ML-DFT-r2SCAN gives Au$_{5}$FeIn$_{4}$ in P4/mmm, tetragonal a cohesion energy of 3.23 eV atom⁻¹. ML-DFT-r2SCAN gives In$_{3}$S$_{5}$ in P3, trigonal a cohesion energy of 3.41 eV atom⁻¹. ML-r²SCAN+rVV10 predicts that Ca$_{2}$P$_{2}$S$_{6}$ in I4mm, tetragonal has a cohesion energy of 4.16 eV atom⁻¹. ML-DFT-r2SCAN predicts that Li2Y3Al18Pd in R-3m has a cohesion energy of 3.82 eV atom⁻¹. ML-DFT-r2SCAN gives ErLuO$_{3}$ in R$\bar{3}$, rhombohedral a cohesion energy of 7.28 eV atom⁻¹. ML-DFT-r2SCAN gives CaLaY2PdRh in I4mm a cohesion energy of 4.56 eV atom⁻¹. ML-r²SCAN+rVV10 gives IMgS$_{2}$Sb in C2/m, monoclinic a cohesion energy of 3.30 eV atom⁻¹. ML-DFT-r2SCAN predicts that Ag$_{3}$NiP$_{2}$ in I$\bar{4}$2m, tetragonal has a cohesion energy of 3.32 eV atom⁻¹. ML-r²SCAN+rVV10 gives Ba$_{3}$Bi$_{2}$In$_{2}$Rh$_{2}$ in C2, monoclinic a cohesion energy of 3.82 eV atom⁻¹. ML-DFT-r2SCAN gives Ga$_{39}$PtRu$_{40}$ in I4/m, tetragonal a cohesion energy of 4.89 eV atom⁻¹. ML-r²SCAN+rVV10 predicts that InPTe$_{4}$Zn$_{4}$ in P2$_{1}$, monoclinic has a cohesion energy of 2.75 eV atom⁻¹. ML-DFT-r2SCAN predicts that BaMgPb$_{4}$Rh in P6$_{3}$/mmc, hexagonal has a cohesion energy of 3.23 eV atom⁻¹. ML-DFT-r2SCAN predicts that Fe2CoH6 in R-3m has a cohesion energy of 3.02 eV atom⁻¹. ML-DFT-r2SCAN gives HfNbTa in I4mm, tetragonal a cohesion energy of 6.88 eV atom⁻¹. ML-DFT-r2SCAN gives Al$_{13}$Co$_{10}$Cu$_{3}$Fe$_{2}$ in Pmmm, orthorhombic a cohesion energy of 4.47 eV atom⁻¹. ML-DFT-r2SCAN predicts that Ga$_{2}$Mo$_{7}$N$_{31}$Sc$_{15}$ in R3m, rhombohedral has a cohesion energy of 5.94 eV atom⁻¹. ML-DFT-r2SCAN predicts that BBa$_{3}$Ga$_{3}$Ti$_{9}$ in P4mm, tetragonal has a cohesion energy of 4.18 eV atom⁻¹. ML-DFT-r2SCAN gives Ca$_{2}$CuPt$_{3}$Sn$_{4}$ in P$\bar{6}$2c, hexagonal a cohesion energy of 4.51 eV atom⁻¹. ML-DFT-r2SCAN predicts that Au$_{8}$BaFe$_{4}$ in I4/mmm, tetragonal has a cohesion energy of 3.81 eV atom⁻¹. ML-DFT-r2SCAN gives Ga3Hg2 in R-3m a cohesion energy of 1.86 eV atom⁻¹. ML-r²SCAN+rVV10 predicts that CsEuTe$_{3}$Zn in Cmcm, orthorhombic has a cohesion energy of 3.26 eV atom⁻¹. ML-DFT-r2SCAN predicts that Be$_{4}$Cs$_{3}$H$_{16}$K$_{3}$Na$_{2}$ in P$\bar{3}$m1, trigonal has a cohesion energy of 2.43 eV atom⁻¹. ML-r²SCAN+rVV10 predicts that In3AlSe4 in I-42m has a cohesion energy of 3.44 eV atom⁻¹. ML-DFT-r2SCAN gives CuMn$_{3}$Sn$_{2}$ in Fm$\bar{3}$, cubic a cohesion energy of 3.37 eV atom⁻¹. ML-DFT-r2SCAN gives Bi$_{31}$CrO$_{32}$Se$_{16}$ in Cmm2, orthorhombic a cohesion energy of 3.60 eV atom⁻¹. ML-DFT-r2SCAN predicts that Sc17Co3Cu2Sn2 in R-3m has a cohesion energy of 4.27 eV atom⁻¹. ML-r²SCAN+rVV10 gives Ca$_{2}$O$_{5}$Y$_{2}$ in P$\bar{1}$, triclinic a cohesion energy of 6.64 eV atom⁻¹. ML-DFT-r2SCAN gives ordered Zr$_{0.5}$Ti$_{0.5}$Ta$_{2}$ in P2/m, monoclinic a cohesion energy of 6.97 eV atom⁻¹. ML-DFT-r2SCAN predicts that InSb$_{3}$ in R$\bar{3}$m, rhombohedral has a cohesion energy of 2.52 eV atom⁻¹. ML-DFT-r2SCAN predicts that Y4FeMg5 in Pmmn has a cohesion energy of 2.98 eV atom⁻¹. ML-DFT-r2SCAN gives Ba$_{6}$Co$_{8}$Ni$_{15}$Ru$_{6}$S$_{6}$ in P$\bar{1}$, triclinic a cohesion energy of 4.55 eV atom⁻¹. ML-r²SCAN+rVV10 gives CdCs$_{2}$Rb$_{2}$Sn$_{2}$Te$_{8}$ in P$\bar{1}$, triclinic a cohesion energy of 2.87 eV atom⁻¹.